Estimated by a model fitted to DFT

{"compound": "monoclinic HfO2", "space_group": "P21/c", "system": "Ca atom occupying a Hf site next to Fe at a Hf site", "method": "ML-estimated HSE06", "binding energy (positive if they attract) (between neutral defects) [eV]": 0.72}